Machine-learning estimates, not calculations

Calculations on P4/nmm Ta2Se(001) on I4/m Hf5Te4(110) with ML-r²SCAN+rVV10 yield a work of separation per unit area of 0.6 J m-2. Calculations on BaBr₂(100) covered by RbH(110) with ML-r²SCAN+rVV10 yield a work of separation per unit area of 0.3 J m-2. With ML-r²SCAN+rVV10, we obtain for YPd₃(111) covered by NdB₆(111) a work of separation per unit area of 3.2 J m-2. With ML-r²SCAN+rVV10, we obtain for ZnAl₂Te₄(100) covered by ZnTe(100) a work of separation per unit area of 1.1 J m-2. Calculations on PrB₆(111) covered by Nb₅N₆(0001) with ML-r²SCAN+rVV10 yield a work of separation per unit area of 1.9 J m-2. Calculations on TaN(10-11) [P-62m] covered by WC(10-10) with ML-r²SCAN+rVV10 yield a work of separation per unit area of 3.7 J m-2. Calculations on F-43m CdTe(110) on Pm-3m KZnF3(110) with ML-r²SCAN+rVV10 yield a work of separation per unit area of 0.3 J m-2. With ML-r²SCAN+rVV10, we obtain for WSi₂(101) covered by CuAl₂(110) a work of separation per unit area of 2.9 J m-2. With ML-r²SCAN+rVV10, we obtain for BaS(100) covered by GeAsSe(001) a work of separation per unit area of 0.4 J m-2. With ML-r²SCAN+rVV10, we obtain for AlGaN₂(100) [wurtzite (11-20)] covered by orthorhombic BiVO₄(010) a work of separation per unit area of 2.2 J m-2. With ML-r²SCAN+rVV10, we obtain for RbDyS₂(0001) covered by BaO₂H₂(001) a work of separation per unit area of 0.6 J m-2. With ML-r²SCAN+rVV10, we obtain for Al₅C₃N(0001) covered by Tl(10-10) (remark: this method failed a lab check: work of separation) a work of separation per unit area of 0.6 J m-2. Calculations on CaMg₂As₂(0001) covered by Li₂O(111) with ML-r²SCAN+rVV10 yield a work of separation per unit area of 0.6 J m-2. Calculations on Pm-3m ScPt(110) on Pm-3m TaIr3(100) with ML-r²SCAN+rVV10 yield a work of separation per unit area of 4.2 J m-2. With ML-r²SCAN+rVV10, we obtain for WSe₂(0001) covered by CuAlTe₂(110) a work of separation per unit area of 0.2 J m-2. With ML-r²SCAN+rVV10, we obtain for I-42d AgGaTe2(110) on C2/c LuNbO4(010) a work of separation per unit area of 0.2 J m-2.